Estimated by a model fitted to DFT

P6₃/mmc Ru₂B₃ (101̄0) grown on P6₃/mmc Cd (101̄1); surrogate r²SCAN+rVV10; ideal work of separation (W_sep) 2.4 J m-2
R3̄m KTbS₂ (101̄4) grown on I4/mcm Ba₃TiS₅ (001); surrogate r²SCAN+rVV10; ideal work of separation (W_sep) 0.7 J m-2
Im-3m W(110) on C2 Ni5Ge3(100); surrogate r²SCAN+rVV10; ideal work of separation (W_sep) 4.6 J m-2
P-3m1 Mg3Sb2(10-11) on I4/mmm Sr4As2O(110); surrogate r²SCAN+rVV10; ideal work of separation (W_sep) 1.1 J m-2
Fm3̄m Ag (110) grown on Immm K₂PtS₂ (001); surrogate r²SCAN+rVV10 (remark: this method failed a lab check: work of separation); ideal work of separation (W_sep) 0.3 J m-2
P-62m TaN(11-20) on Fm-3m HoS(100); surrogate r²SCAN+rVV10; ideal work of separation (W_sep) 1.9 J m-2
P6/mmm NbAu₂ (112̄0) grown on P6̄m2 InSe (0001); surrogate r²SCAN+rVV10 (remark: this method failed a lab check: work of separation); ideal work of separation (W_sep) 0.9 J m-2
I4/mcm CuAl₂ (101) grown on Pnma InSbS₃ (001); surrogate r²SCAN+rVV10 (remark: this method failed a lab check: work of separation); ideal work of separation (W_sep) 0.8 J m-2
Fd3̄m ZnCr₂O₄ (110) grown on Cmc2₁ BaZnF₄ (010); surrogate r²SCAN+rVV10; ideal work of separation (W_sep) 0.9 J m-2
Fm3̄m Rh (110) grown on P3̄m1 Tm₂O₂S (011̄1); surrogate r²SCAN+rVV10 (remark: this method failed a lab check: work of separation); ideal work of separation (W_sep) 2 J m-2
P6₃/mmc MoS₂ (0001) grown on I4₁/amd SrCu₂O₂ (100); surrogate r²SCAN+rVV10; ideal work of separation (W_sep) 0.7 J m-2
I-42d AgAlTe2(101) on F-43m AlAs(110); surrogate r²SCAN+rVV10; ideal work of separation (W_sep) 0.5 J m-2
CuZn (110)/YAlO₃ (010) (orthorhombic perovskite structure) stack; surrogate r²SCAN+rVV10 (remark: this method failed a lab check: a work of adhesion's change between two substrates); separation work 1.8 J m-2
Pm-3m ScRh3(111) on P-62m Pd2Ge(11-21); surrogate r²SCAN+rVV10; ideal work of separation (W_sep) 3.6 J m-2
Cmcm VB (010) grown on I4/m Ti₄O₅ (101); surrogate r²SCAN+rVV10; ideal work of separation (W_sep) 4.1 J m-2
Cmcm SrSn(010) on P6/mmm YCu5(0001); surrogate r²SCAN+rVV10; ideal work of separation (W_sep) 1.5 J m-2